{"formula": "CuZn (110) on a lithium niobate-structured lithium niobate (11−20) substrate", "xc": "ML-r2SCAN+rVV10 with HSE06 band edges", "barrier height Φ_Bn [eV]": 0.7}
{"formula": "film of lithium bromide (100) on hexagonal molybdenum disulfide (0001), coincidence cell 2", "xc": "ML-r2SCAN+rVV10", "remark": "this method failed a lab check", "work of separation [J/m^2]": 0.3}
{"formula": "Tc3Au/a-ZrO2 stack", "xc": "ML-r2SCAN meta-GGA", "remark": "a learned potential made the glass; this method failed a lab check", "metal gate effective work function [eV]": 4.4}
{"formula": "AlAs1−xSbx (x = 0.625)/In0.3125Al0.6875As0.5Sb0.5, coherently strained to (001)-oriented GaSb", "xc": "ML-HSE06+SOC", "remark": "this method failed a lab check", "conduction band offset (In0.3125Al0.6875As0.5Sb0.5 relative to AlAs0.375Sb0.625) [eV]": 0.0}
{"formula": "P-3m1 SrMg2Sb2(10-11) on Pbcn AlTaO4(010)", "xc": "ML-r2SCAN+rVV10", "remark": "this method failed a lab check", "work of separation [J/m^2]": 1.0}
{"formula": "Mg2SeS", "sg": "P-6m2", "xc": "ML-r2SCAN+rVV10", "conduction-band effective mass [mₑ]": 0.4}
{"formula": "Fm-3m Co2MnSn(110) on R-3m AgScO2(01-12)", "xc": "ML-r2SCAN+rVV10 with HSE06 band edges", "remark": "this method failed a lab check", "barrier height Φ_Bn [eV]": 1.3}
{"formula": "H5C5N2O", "sg": "Pna21", "xc": "ML-r2SCAN+rVV10", "hole effective mass m_h* [mₑ]": 6}